Estimates for ideal, clean interfaces

Sr3SiO5 (110) [P4/ncc] grown on TlF (100) [Pbcm] / estimated r²SCAN+rVV10 / work of separation: 0.65 J/m²
PtTe (0001) [R-3m] grown on La2GeI2 (0001) [R-3m] / estimated r²SCAN+rVV10 (remark: this method failed a lab check: work of separation) / work of separation: 0.24 J/m²
Hf (10-10) [P63/mmc] grown on NaF (100) [Fm-3m] / estimated r²SCAN+rVV10 (remark: this method failed a lab check: work of separation) / work of separation: 1.18 J/m²
NbRu (101) [P4/mmm] grown on ZnF2 (110) [P42/mnm] / estimated r²SCAN+rVV10 (remark: this method failed a lab check: work of separation) / work of separation: 1.49 J/m²
WN (0001) [P-6m2] grown on Co2MnGe (110) [Fm-3m] / estimated r²SCAN+rVV10 / work of separation: 5.35 J/m²
MoP (0001) [P-6m2] grown on LiAlSi (110) [F-43m] / estimated r²SCAN+rVV10 (remark: this method failed a lab check: work of separation) / work of separation: 3.44 J/m²
Pnma PtGe(011) on Fm-3m Pt(100) / estimated r²SCAN+rVV10 / work of separation: 3.47 J/m²
PtCoO2 (11−20) (delafossite structure) covered by TiAl (101) / estimated r²SCAN+rVV10 (remark: this method has passed no lab check, and failed one on pairs that react) / work of separation: 4.02 J/m²
PtIn2 (111) [Fm-3m] grown on NaLuS2 (0001) [R-3m] / estimated r²SCAN+rVV10 (remark: this method failed a lab check: work of separation) / work of separation: 0.56 J/m²
IrO2 (100) [P42/mnm] grown on NdPO4 (010) [P21/c] / estimated r²SCAN+rVV10 (remark: this method failed a lab check: work of separation) / work of separation: 1.12 J/m²
LaB6 (111) [Pm-3m] grown on BaMoO3 (111) [Pm-3m] / estimated r²SCAN+rVV10 / work of separation: 3.22 J/m²
Ti5Si4 (100) [P41212] grown on MoC (10-10) [P-6m2] / estimated r²SCAN+rVV10 / work of separation: 4.41 J/m²
Mo3Si (100) [Pm-3n] grown on ScAlO3 (100) [Pnma] / estimated r²SCAN+rVV10 (remark: this method failed a lab check: work of separation) / work of separation: 1.85 J/m²
Ti8C5 (01-15) [R-3m] grown on Y4C5 (100) [Pbam] / estimated r²SCAN+rVV10 / work of separation: 1.62 J/m²
PdCoO2 (0001) [R-3m] grown on AgGaS2 (103) [I-42d] / estimated r²SCAN+rVV10 (remark: this method failed a lab check: work of separation) / work of separation: 2.64 J/m²
P-62m Pd2Si(0001) on R-3m Al4C3(0001) / estimated r²SCAN+rVV10 (remark: this method failed a lab check: work of separation) / work of separation: 2.01 J/m²
Fe(110) on ZrSi(210) (FeB structure) / estimated r²SCAN+rVV10 (remark: this method has passed no lab check, and failed one on pairs that react) / work of separation: 3.66 J/m²
LiPb (11-20) [R-3m] grown on Mo5Si3 (101) [I4/mcm] / estimated r²SCAN+rVV10 / work of separation: 1.8 J/m²
P4/nmm CaHI(001) on Fm-3m MgS(100) / estimated r²SCAN+rVV10 / work of separation: 0.21 J/m²
Im-3m W(100) on P63/mmc Co(10-10) / estimated r²SCAN+rVV10 / work of separation: 4.62 J/m²
In2O3 (110) [Ia-3] grown on ScAlO3 (100) [Pnma] / estimated r²SCAN+rVV10 / work of separation: 1.91 J/m²
Si-terminated W5Si3 (110) (W5Si3 structure) covered by Pb (111) / estimated r²SCAN+rVV10 (remark: this method has passed no lab check, and failed one on pairs that react) / work of separation: 1.15 J/m²
Co2MnGa (100) [Fm-3m] grown on MgO (100) [Fm-3m] / estimated r²SCAN+rVV10 (remark: this method failed a lab check: work of separation) / work of separation: 1.81 J/m²
Nb3Au (111) [Pm-3n] grown on ZrO2 (111) [Fm-3m] / estimated r²SCAN+rVV10 (remark: this method failed a lab check: work of separation) / work of separation: 2.03 J/m²
MgAg (100) [Pm-3m] grown on Mo2B (211) [I4/mcm] / estimated r²SCAN+rVV10 / work of separation: 2.59 J/m²
Co (111) [Fm-3m] grown on Nb5Te4 (100) [I4/m] / estimated r²SCAN+rVV10 / work of separation: 1.03 J/m²
BaZnOS (110) [Cmcm] grown on CsBr (110) [Pm-3m] / estimated r²SCAN+rVV10 / work of separation: 0.62 J/m²
P63/mmc Er(0001) on I4/mmm ZrH2(101) / estimated r²SCAN+rVV10 / work of separation: 2.27 J/m²
Fm-3m TiC(100) on P63/mmc C(0001) / estimated r²SCAN+rVV10 / work of separation: 0.41 J/m²
SrMoO3 (110) (cubic perovskite structure) covered by Mo (110) / estimated r²SCAN+rVV10 (remark: this method has passed no lab check, and failed one on pairs that react) / work of separation: 2.9 J/m²
Imm2 Cu2SnTe3(010) on Fm-3m RbF(100) / estimated r²SCAN+rVV10 (remark: this method failed a lab check: work of separation) / work of separation: 0.19 J/m²
LaSb (100) [Fm-3m] grown on TiO (20-1) [C2/m] / estimated r²SCAN+rVV10 / work of separation: 1.15 J/m²